Properties predicted by machine learning for possibly hypothetical materials (not calculations)

1. Mg3Mn3Ni11Sb6O32 (space group C222): ML-r²SCAN+U specific heat at constant volume at 298 K 0.490 J/g·K
2. GaLiNa2P2 (space group #72): ML-r²SCAN+rVV10 hole effective mass along [001] 0.58 mₑ
3. Tc4Sr7O19 (space group #12): ML-r2SCAN meta-GGA single-crystal elastic constant C11 181 GPa
4. Ge8H24I4N2Cd (space group Cmc21): ML-r²SCAN shifted to the HSE06 gap+SOC refractive index in the long-wavelength limit 1.98